Rough figures, taken from calculations and perturbed at random

{"formula": "corundum Al2O3", "case": "Na_i migration, q = +1", "xc": "approximate HSE06", "migration barrier (within the (0 0 1) plane) [eV]": 3.03}
{"formula": "ZnO", "case": "Li_i migration, q = +1", "xc": "approximate HSE06", "migration barrier (along [0 0 1]) [eV]": 0.91}
{"formula": "tetragonal SnO", "case": "C_i migration, q = -2", "xc": "approximate r2SCAN", "remark": "In r2SCAN a form with the displaced host atom further from the guest, or the host further rearranged, lies up to 0.8 eV below the lowest compact form", "migration barrier (within the (0 0 1) plane) [eV]": 1.64}
{"formula": "β-Si3N4", "case": "Sb_i migration, q = -1", "xc": "approximate r2SCAN", "migration barrier (along [0 0 1]) [eV]": 0.1}
{"formula": "BAs", "sg": "F-43m", "case": "Be migration by the vacancy mechanism, zinc-blende, on B's site, paired with a vacancy of B, charge -4", "xc": "approximate r2SCAN", "remark": "The guest and the vacancy have formal charges of one sign, so they may repel, and be kept together only by the definition; In r2SCAN a form with the empty site further from the guest, or the host further rearranged, lies up to 0.3 eV below the lowest compact form; The r2SCAN search in 216 sites also met a path whose top is at only about 3.1 eV", "migration barrier (in all three dimensions) [eV]": 3.5}
{"formula": "bulk 2H-MoS2", "case": "Au_i migration, q = +1", "xc": "approximate HSE06", "remark": "r2SCAN's barrier changed by -0.11 eV from the smaller supercell to the larger, so it may not be converged in the cell's size", "migration barrier (within the (0 0 1) plane) [eV]": 0.14}
{"formula": "cuprite Cu2O", "case": "H_i migration, q = +1", "xc": "approximate HSE06", "migration barrier (in all three dimensions) [eV]": 0.18}
{"formula": "GaP", "sg": "F-43m", "case": "Mn migration by the interstitial mechanism, zinc-blende, charge +2, unpaired electrons: 5", "xc": "approximate HSE06", "migration barrier (in all three dimensions) [eV]": 1}
{"formula": "Si", "sg": "Fd-3m", "case": "La migration by the interstitial mechanism, diamond-cubic, charge +3", "xc": "approximate r2SCAN", "remark": "At the highest saddle the closed shell isn't the lowest electronic state; If the spin changes on the way, to 2 unpaired electrons, the barrier in r2SCAN could be as low as 0.94 eV; If the spin changes on the way, to 2 unpaired electrons, the barrier in HSE06 could be as low as 1.17 eV", "migration barrier (in all three dimensions) [eV]": 0.65}
{"formula": "GeO2", "sg": "P3121", "case": "N migration by the vacancy mechanism, α-quartz, on O's site, paired with a vacancy of O, charge -1", "xc": "approximate HSE06", "remark": "At the highest saddle the closed shell isn't the lowest electronic state", "migration barrier (in all three dimensions) [eV]": 3.03}
{"formula": "ZnTe", "case": "In_i migration, q = +1", "xc": "approximate HSE06", "remark": "The lowest form's or the saddle's largest moves, in the smaller cell and then in HSE06, add up to over 0.8 Å, so HSE06's value is less sure", "migration barrier (in all three dimensions) [eV]": 1.03}
{"formula": "Ga2O3", "sg": "C2/m", "case": "Al migration by the interstitial mechanism, β-phase, charge +3", "xc": "approximate r2SCAN", "migration barrier (along [0 0 1]) [eV]": 0.6}